Estimates, from a fitted model

Columns: ML-estimated band gap [eV]; ML-estimated volume per atom [Å³]; ML-estimated bulk modulus [GPa]; ML-estimated highest optical phonon frequency [wavenumbers]
Tl2MgGeS4, 2.4 24.6 29 423
Sr0.85Eu0.15Br2, 4.3 32.8 27 164
Ba9Rh7.84Sr0.16O24, 0.53 14.59 110 659
P0.5As0.5F5, 8.0 14.41 9 1075
Sn6Ba6AgS16, 1.8 26.1 40 341
ZnBa2Cd2Te5, 1.7 33.1 34 176
Ba3Ta2O8, 5.2 17.21 74 853
Au2CoO4Pd, 0.8 12.04 180 674
Y4TiSe4S4, 0.41 23.5 65 352
Sb0.16As1.84S3, 2.3 23.6 15 403
Gd2O5Pt2S2, 1.7 14.88 130 671
Ga5Cd4NaSe12, 2.3 25.9 36 281
KEr0.71Sc0.29Se2O6, 4.9 16.20 34 867
Ca2Ag2.94Na0.06TaO6, 3.3 15.04 100 720
Tl2Mn2O6.79S0.21, 1.7 12.22 140 791
Cu11O26P6, 2.8 11.02 65 1170
ZnS0.39Se0.61, 2.9 21.5 70 307
AgBr6FeK3, 2.6 30.3 18 213
cubic CdSm2S4 (Fd-3m), 2.4 25.6 71 314
PrKCs2Cl6, 6.4 35.9 17 264
HgAgSbSe4, 1.1 26.3 31 229
Ca4SrGe2CO11 (P21/c), 5.4 13.75 90 1206
MnZr2Sr4N6, 1.3 16.72 100 740
Nb4K2O11, 3.6 14.59 90 974